# ML estimates for materials that may not exist

We ran ML-r2SCAN+rVV10 on AgMg(110) bonded to Re-terminated ReB2(0001) and found that its interfacial distance is 2.41 Å.
When Ca(001) bonded to LaOBr(001) is calculated with ML-r2SCAN+rVV10, the interfacial distance is 2.85 Å.
We ran ML-r2SCAN+rVV10 on Ni(001) bonded to ZrC(110) and found that its interfacial distance is 1.59 Å.
We ran ML-r2SCAN+rVV10 on TiN(001) on HfO2(210) (polar orthorhombic hafnia structure) and found that its interfacial distance is 1.97 Å.